Surrogate-model predictions

- monoclinic HfO2, boron–fluorine complex (B_Hf–F_i): surrogate HSE06 binding energy (positive if they attract) (B_Hf(-1) + F_i(0) → B_Hf–F_i(-1)) 1.04 eV